Output of a DFT surrogate for real and hypothetical materials.

[ML-r²SCAN+rVV10 with HSE06 band edges] Ag₂BaS₂(0001) (P-3m1)/SrGeO₃(10-1) (C2/c) heterojunction: E_v(film) - E_v(substrate) = 2.76 eV
[ML-r²SCAN+rVV10 with HSE06 band edges] GeO₂(100) (P4₂/mnm)/4H SiC(10-10) heterojunction: E_v(film) - E_v(substrate) = -2.25 eV
[ML-r²SCAN+rVV10 with HSE06 band edges] ZrS₃(001) (P2₁/m)/CuGaSe₂(101) (I-42d) heterojunction: E_v(film) - E_v(substrate) = -1.17 eV
[ML-r²SCAN+rVV10 with HSE06 band edges] GdInO₃(10-10) (P6₃cm)/ScF₃(110) (Pm-3m) heterojunction (remark: 4f levels left out): E_v(film) - E_v(substrate) = 3.00 eV
[ML-r²SCAN+rVV10 with HSE06 band edges] GaSe(0001) (P-6m2)/ZnS(110) (F-43m) heterojunction: E_v(film) - E_v(substrate) = 1.29 eV
[ML-r²SCAN+rVV10 with HSE06 band edges] Ga₂O₃(0001) (R-3c)/Cu₂CdGeTe₄(001) (I-42m) heterojunction: E_v(film) - E_v(substrate) = -2.42 eV
[ML-r²SCAN+rVV10 with HSE06 band edges] Ca₂Ta₂O₇(100) (Fd-3m)/InP(100) (F-43m) heterojunction: E_v(film) - E_v(substrate) = -1.08 eV
[ML-r²SCAN+rVV10 with HSE06 band edges] P4/nmm LiOH(001) on Fm-3m SrO(100): E_v(film) - E_v(substrate) = -1.76 eV
[ML-r²SCAN+rVV10 with HSE06 band edges] HfO₂(100) (P4₂/nmc)/CaSe(100) (Fm-3m) heterojunction: E_v(film) - E_v(substrate) = -2.66 eV
[ML-r²SCAN+rVV10 with HSE06 band edges] CsBr(100) (Pm-3m)/Ca₃WO₆(001) (P2₁/c) heterojunction: E_v(film) - E_v(substrate) = -0.22 eV
[ML-r²SCAN+rVV10 with HSE06 band edges] BN(0001) (P6₃/mmc)/AgInO₂(01-12) (R-3m) heterojunction: E_v(film) - E_v(substrate) = -0.54 eV
[ML-r²SCAN+rVV10 with HSE06 band edges] ZnWO₄(010) (P2/c)/BaF₂(110) (Fm-3m) heterojunction: E_v(film) - E_v(substrate) = 1.61 eV
[ML-r²SCAN+rVV10 with HSE06 band edges] Ba₅Nb₄O₁₅(0001) (P-3m1)/KLaS₂(10-11) (R-3m) heterojunction: E_v(film) - E_v(substrate) = -0.91 eV
[ML-r²SCAN+rVV10 with HSE06 band edges] Cu₂CdSnS₄(001) (I-42m)/LaScO₃(001) (Pnma) heterojunction: E_v(film) - E_v(substrate) = 1.70 eV
[ML-r²SCAN+rVV10 with HSE06 band edges] TeO₃(0001) (R-3c)/InSb(111)A (F-43m) heterojunction: E_v(film) - E_v(substrate) = -2.94 eV
[ML-r²SCAN+rVV10 with HSE06 band edges] BiF₃(101) (Pnma)/MoTe₂(0001) (P6₃/mmc) heterojunction: E_v(film) - E_v(substrate) = -3.73 eV